Estimates, from a fitted model

For each compound: ML-estimated Debye θ [K]; ML-estimated formation enthalpy [eV/atom]
SmSiP, 390 -1.1
HfCuRbTe₃, 150 -0.9
Al₀.₀₄Nb₀.₉₆, 280 -0.05
YMg2Au9, 180 -0.45
AgGaO, 260 -1.0
Ga0.9Hg0.31Sb0.69Te0.1, 200 -0.18
Zn₀.₈₉S₀.₁₁ (Fm3̄m, No. 225), 280 -0.20
SmP4Rh6, 350 -0.9
Sr₂Zr₀.₈MnSi₁.₂O₇, 460 -3.3
Pd₅Sc₂Sm, 260 -0.9
Cs₂FeSO₄F₃, 230 -2.3
Sn₂ZnLi₆, 340 -0.39
Nd3Zr2CoO10, 460 -3.4
S₈SbTa₄, 260 -1.1
Ti₃As, 330 -0.71
AuCuO₂, 220 -0.39